ML-r²SCAN predicts that As3Fe [P63/mmc] has a spin polarisation of current of 16 %.
ML-r²SCAN predicts that orthorhombic La$_{4}$FeTe$_{3}$ (lanthanum iron telluride) [Pmm2, orthorhombic] has a spin polarisation of current of -7 %.
ML-r²SCAN gives trigonal La$_{8}$MnCuSiIr$_{4}$ [P31m, trigonal] a spin polarisation of current of -1 %.
ML-r2SCAN+rVV10 predicts that Hg2UCl5 [I4/mmm] has a spin polarisation of current of -14 %.
ML-r²SCAN predicts that orthorhombic Co-Ni-Ti compound CoNi$_{5}$Ti$_{2}$ [Pbam, orthorhombic] has a spin polarisation of current of -16 %.
ML-r²SCAN gives orthorhombic Fe-Ni-Mo compound Fe$_{6}$NiMo$_{5}$ [Immm, orthorhombic] a spin polarisation of current of 0 %.
ML-r²SCAN predicts that Pd6Pt3Cu [P21/m] has a spin polarisation of current of 10 %.
ML-r²SCAN gives CoRh2Pt8 [C2/m] a spin polarisation of current of 0 %.
ML-r²SCAN gives orthorhombic Cu$_{2}$MgAs$_{3}$S$_{8}$ [Pmna, orthorhombic] a spin polarisation of current of -33 %.
ML-r²SCAN predicts that rhombohedral La-Co-In compound LaCo$_{12}$In$_{6}$ [R$\bar{3}$m, rhombohedral] has a spin polarisation of current of 75 %.
ML-r²SCAN predicts that Ni7RhCu2 [I4/mcm] has a spin polarisation of current of 50 %.
ML-r²SCAN gives hexagonal Mg-Mn-Al compound MgMn$_{2}$Al$_{9}$ [P6/mmm, hexagonal] a spin polarisation of current of 14 %.